triclinic C13H20Br2N4Ni (P-1) was studied in ML-r2SCAN+rVV10, where its hole mass equals 15.4 m_e.

the a-HfO2–Ti3Mo interface was studied in ML-DFT-r2SCAN (remark: a learned potential made the glass; this method failed a lab check), where its effective work function equals 3.59 eV.

A neutral vacancy on the zirconium sublattice (V_Zr) in trigonal AgScTe6TiZr (P312) (zirconium chemical potential at its upper limit) was studied in ML-r2SCAN+rVV10, where its formation energy equals 4.55 eV.

Within ML-DFT-r2SCAN, tetragonal Ba5SbSn2 (I4/mcm) is found to have a bulk modulus of 24.7 GPa.

rhombohedral Sc2Te (R-3m) was studied in ML-DFT-r2SCAN, where its formation energy equals -0.81 eV/atom.

Within ML-DFT-r2SCAN, rhombohedral Nb4Ta5 (R3m) is found to have a shear modulus of 50 GPa.

an InGaSb2(100) (P-4m2) [zincblende (110)]/Ba2PdF6(100) (Cmce) junction was studied in ML-r2SCAN+rVV10 (remark: this method failed a lab check), where its work of separation equals 0.71 J/m².

the monoclinic Al2S6Zn3 (001) surface (C2/c) (from the bulk band edges) was studied in ML-DFT-HSE06, where its ionization energy equals 6.88 eV.

Within ML-DFT-r2SCAN, orthorhombic Au2FSr6 (Immm) is found to have a predicted band gap of 0.00 eV.

monoclinic Li3O4Pa (P2/c) was studied in ML-DFT-r2SCAN, where its mean electron effective mass equals 23.6 m_e.

orthorhombic AsBa3S5 (Pnma) (T/K = 300) was studied in ML-r2SCAN+rVV10, where its isotopically pure lattice thermal conductivity equals 0.71 W/(m K).

monoclinic AsMgS3 (C2/m) was studied in ML-r2SCAN+rVV10 (remark: without LO-TO splitting), where its highest zone-center phonon frequency equals 435 cm-1.